Task: estimate the ML-r²SCAN+rVV10 with HSE06 band edges result for MgTe(10-10) (P6<sub>3</sub>mc) contacted by Ti<sub>3</sub>Al(0001) (P6<sub>3</sub>/mmc), fit 3 (remark: this method failed a lab check).
Answer: Φ<sub>Bn</sub> 1.1 eV